Output of a DFT surrogate for possibly hypothetical materials (not simulated directly).

| Compound | Symmetry | Functional | Remark | Minimum lattice thermal conductivity [W/m·K] |
|---|---|---|---|---|
| ScAgSn2 | P4/mmm | ML-r²SCAN | probably metallic, and in good metals electrons carry most of the heat | 0.51 |